Machine-learning estimates.

We ran an ML model of a dielectric-dependent hybrid with spin–orbit coupling on the SrZr₀.₅Sn₀.₅O₃–Ba₀.₅Pb₀.₅Hf₀.₇₅Sn₀.₂₅O₃ heterointerface, strained to SrTiO₃ (001) (remark: this method failed a lab check) and found that its valence band discontinuity ΔEv (positive if higher in the first layer) is -1.05 eV.
When KTa0.25Nb0.75O3/Sr0.5Pb0.5SnO3 on K0.5Na0.5NbO3(001) is calculated with an ML model of a dielectric-dependent hybrid with spin–orbit coupling (remark: this method failed a lab check), the valence band discontinuity ΔEv (positive if higher in the first layer) is -0.60 eV.
When the SrHfO₃–KTa₀.₅Nb₀.₅O₃ heterointerface, strained to Ba₀.₅Ca₀.₅ZrO₃ (001) is calculated with an ML model of a dielectric-dependent hybrid with spin–orbit coupling (remark: this method failed a lab check), the valence band discontinuity ΔEv (positive if higher in the first layer) is -0.60 eV.
When the β-Al₀.₂₅Ga₁.₇₅O₃–β-Ga₂O₃ heterointerface, strained to β-In₀.₅Ga₁.₅O₃ (010) is calculated with an ML model of a dielectric-dependent hybrid with spin–orbit coupling (remark: this method failed a lab check), the valence band discontinuity ΔEv (positive if higher in the first layer) is 0.03 eV.
We ran an ML model of a dielectric-dependent hybrid with spin–orbit coupling on the β-Al₀.₇₅In₀.₂₅GaO₃–β-Al₁.₂₅Ga₀.₇₅O₃ heterointerface, strained to β-Al₀.₅In₀.₂₅Ga₁.₂₅O₃ (−201) (remark: this method failed a lab check) and found that its valence band discontinuity ΔEv (positive if higher in the first layer) is 0.31 eV.
When the LaGaO₃–SrSnO₃ heterointerface, strained to SrTiO₃ (001) is calculated with an ML model of a dielectric-dependent hybrid with spin–orbit coupling (remark: this method failed a lab check), the valence band discontinuity ΔEv (positive if higher in the first layer) is 0.66 eV.
When the Ba₀.₅Pb₀.₅Hf₀.₅Ti₀.₅O₃–Sr₀.₅Pb₀.₅Sn₀.₂₅Ti₀.₇₅O₃ heterointerface, strained to SrSnO₃ (001) is calculated with an ML model of a dielectric-dependent hybrid with spin–orbit coupling (remark: this method failed a lab check), the valence band discontinuity ΔEv (positive if higher in the first layer) is -0.14 eV.
When the CaHfO₃–PbZr₀.₂₅Ge₀.₇₅O₃ heterointerface, strained to LSAT (001) is calculated with an ML model of a dielectric-dependent hybrid with spin–orbit coupling (remark: this method failed a lab check), the valence band discontinuity ΔEv (positive if higher in the first layer) is -1.06 eV.
When the β-Al₀.₂₅In₀.₂₅Ga₁.₅O₃–β-Al₀.₇₅Ga₁.₂₅O₃ heterointerface, strained to β-AlGaO₃ (001) is calculated with an ML model of a dielectric-dependent hybrid with spin–orbit coupling (remark: this method failed a lab check), the valence band discontinuity ΔEv (positive if higher in the first layer) is 0.13 eV.
When the LaAl₀.₇₅Sc₀.₂₅O₃–La₀.₅Y₀.₅ScO₃ heterointerface, strained to SrTiO₃ (001) is calculated with an ML model of a dielectric-dependent hybrid with spin–orbit coupling (remark: this method failed a lab check), the valence band discontinuity ΔEv (positive if higher in the first layer) is -0.06 eV.
We ran an ML model of a dielectric-dependent hybrid with spin–orbit coupling on the β-In₀.₅Ga₁.₅O₃–β-Al₀.₂₅In₀.₅Ga₁.₂₅O₃ heterointerface, strained to β-In₀.₂₅Ga₁.₇₅O₃ (−201) (remark: this method failed a lab check) and found that its valence band discontinuity ΔEv (positive if higher in the first layer) is -0.06 eV.
We ran an ML model of a dielectric-dependent hybrid with spin–orbit coupling on the KTa₀.₅Nb₀.₅O₃–BaZr₀.₂₅Ti₀.₇₅O₃ heterointerface, strained to Ba₀.₅Pb₀.₅GeO₃ (001) (remark: this method failed a lab check) and found that its valence band discontinuity ΔEv (positive if higher in the first layer) is -0.10 eV.
We ran an ML model of a dielectric-dependent hybrid with spin–orbit coupling on the β-Al₀.₂₅Ga₁.₇₅O₃–β-Al₀.₇₅In₀.₅Ga₀.₇₅O₃ heterointerface, strained to β-AlGaO₃ (001) (remark: this method failed a lab check) and found that its valence band discontinuity ΔEv (positive if higher in the first layer) is -0.21 eV.
We ran an ML model of a dielectric-dependent hybrid with spin–orbit coupling on LaScO3/CaSnO3 on NaNbO3(001) (remark: this method failed a lab check) and found that its valence band discontinuity ΔEv (positive if higher in the first layer) is 0.94 eV.
We ran an ML model of a dielectric-dependent hybrid with spin–orbit coupling on the β-Al₁.₂₅In₀.₂₅Ga₀.₅O₃–β-AlIn₀.₂₅Ga₀.₇₅O₃ heterointerface, strained to β-Al₀.₇₅Ga₁.₂₅O₃ (001) (remark: this method failed a lab check) and found that its valence band discontinuity ΔEv (positive if higher in the first layer) is -0.08 eV.
We ran an ML model of a dielectric-dependent hybrid with spin–orbit coupling on the PbSnO₃–SrTiO₃ heterointerface, strained to SrTiO₃ (001) (remark: this method failed a lab check) and found that its valence band discontinuity ΔEv (positive if higher in the first layer) is 0.33 eV.
We ran an ML model of a dielectric-dependent hybrid with spin–orbit coupling on the NaTaO₃–SrSnO₃ heterointerface, strained to KTa₀.₇₅Nb₀.₂₅O₃ (001) (remark: this method failed a lab check) and found that its valence band discontinuity ΔEv (positive if higher in the first layer) is 0.50 eV.
When β-Al0.25In0.5Ga1.25O3/β-Al1.25In0.5Ga0.25O3 on β-Al0.25Ga1.75O3(010) is calculated with an ML model of a dielectric-dependent hybrid with spin–orbit coupling (remark: this method failed a lab check), the valence band discontinuity ΔEv (positive if higher in the first layer) is 0.29 eV.
We ran an ML model of a dielectric-dependent hybrid with spin–orbit coupling on the NaNbO₃–PbHf₀.₅Ti₀.₅O₃ heterointerface, strained to Ba₀.₅Pb₀.₅TiO₃ (001) (remark: this method failed a lab check) and found that its valence band discontinuity ΔEv (positive if higher in the first layer) is -0.90 eV.
When the SrSnO₃–KTa₀.₂₅Sb₀.₇₅O₃ heterointerface, strained to YLuO₃ (001) is calculated with an ML model of a dielectric-dependent hybrid with spin–orbit coupling (remark: this method failed a lab check), the valence band discontinuity ΔEv (positive if higher in the first layer) is -0.22 eV.
When the BaZr₀.₂₅Hf₀.₇₅O₃–LaInO₃ heterointerface, strained to SrTiO₃ (001) is calculated with an ML model of a dielectric-dependent hybrid with spin–orbit coupling (remark: this method failed a lab check), the valence band discontinuity ΔEv (positive if higher in the first layer) is -0.53 eV.
When the LaLuO₃–BaZr₀.₂₅Ti₀.₇₅O₃ heterointerface, strained to Ba₀.₅Pb₀.₅SnO₃ (001) is calculated with an ML model of a dielectric-dependent hybrid with spin–orbit coupling (remark: this method failed a lab check), the valence band discontinuity ΔEv (positive if higher in the first layer) is 0.19 eV.
When the β-Al₁.₅Ga₀.₅O₃–β-AlGaO₃ heterointerface, strained to β-Al₀.₂₅Ga₁.₇₅O₃ (010) is calculated with an ML model of a dielectric-dependent hybrid with spin–orbit coupling (remark: this method failed a lab check), the valence band discontinuity ΔEv (positive if higher in the first layer) is -0.13 eV.
We ran an ML model of a dielectric-dependent hybrid with spin–orbit coupling on the SrSn₀.₇₅Ti₀.₂₅O₃–KTa₀.₅Nb₀.₅O₃ heterointerface, strained to BiSc₀.₂₅Lu₀.₇₅O₃ (001) (remark: this method failed a lab check) and found that its valence band discontinuity ΔEv (positive if higher in the first layer) is -0.42 eV.
We ran an ML model of a dielectric-dependent hybrid with spin–orbit coupling on the CaSn₀.₇₅Ge₀.₂₅O₃–SrGeO₃ heterointerface, strained to Ba₀.₅Sr₀.₅HfO₃ (001) (remark: this method failed a lab check) and found that its valence band discontinuity ΔEv (positive if higher in the first layer) is -0.73 eV.
We ran an ML model of a dielectric-dependent hybrid with spin–orbit coupling on the β-Al₀.₅In₀.₅GaO₃–β-Al₀.₅In₀.₂₅Ga₁.₂₅O₃ heterointerface, strained to β-Al₀.₇₅In₀.₅Ga₀.₇₅O₃ (010) (remark: this method failed a lab check) and found that its valence band discontinuity ΔEv (positive if higher in the first layer) is 0.07 eV.
We ran an ML model of a dielectric-dependent hybrid with spin–orbit coupling on the Ba₀.₅Ca₀.₅Sn₀.₇₅Ti₀.₂₅O₃–La₀.₅Y₀.₅Ga₀.₂₅Sc₀.₇₅O₃ heterointerface, strained to Ba₀.₅Ca₀.₅Sn₀.₇₅Ti₀.₂₅O₃ (001) (remark: this method failed a lab check) and found that its valence band discontinuity ΔEv (positive if higher in the first layer) is -0.53 eV.
When the BiGaO₃–AgNbO₃ heterointerface, strained to NaNbO₃ (001) is calculated with an ML model of a dielectric-dependent hybrid with spin–orbit coupling (remark: this method failed a lab check), the valence band discontinuity ΔEv (positive if higher in the first layer) is -0.06 eV.
We ran an ML model of a dielectric-dependent hybrid with spin–orbit coupling on the SrHfO₃–PbHf₀.₂₅Sn₀.₇₅O₃ heterointerface, strained to PbHfO₃ (001) (remark: this method failed a lab check) and found that its valence band discontinuity ΔEv (positive if higher in the first layer) is -0.99 eV.
When Ba0.5Sr0.5TiO3/Ba0.5Ca0.5TiO3 on Ba0.5Pb0.5Zr0.5Ge0.5O3(001) is calculated with an ML model of a dielectric-dependent hybrid with spin–orbit coupling (remark: this method failed a lab check), the valence band discontinuity ΔEv (positive if higher in the first layer) is 0.12 eV.
When the β-Al₀.₇₅In₀.₅Ga₀.₇₅O₃–β-AlGaO₃ heterointerface, strained to β-Ga₂O₃ (010) is calculated with an ML model of a dielectric-dependent hybrid with spin–orbit coupling (remark: this method failed a lab check), the valence band discontinuity ΔEv (positive if higher in the first layer) is 0.05 eV.
We ran an ML model of a dielectric-dependent hybrid with spin–orbit coupling on the β-AlIn₀.₂₅Ga₀.₇₅O₃–β-Al₀.₂₅In₀.₅Ga₁.₂₅O₃ heterointerface, strained to β-Ga₂O₃ (010) (remark: this method failed a lab check) and found that its valence band discontinuity ΔEv (positive if higher in the first layer) is -0.22 eV.